Crystal, Space group, System, Method, Remark, Formation energy with Fermi level in mid gap [eV]
monoclinic Tm₅Zr₂InGeO₁₅, #12, "As at the O position, at the chemical potential limit most favorable to the defect", ML-r2SCAN with HSE06 band edges, further charges may be stable, 4.4
rhombohedral HgGa₄As₄S, #160, "missing Ga atom, at the chemical potential limit most favorable to the defect", ML-r2SCAN+rVV10 with HSE06 band edges, further charges may be stable, 2.3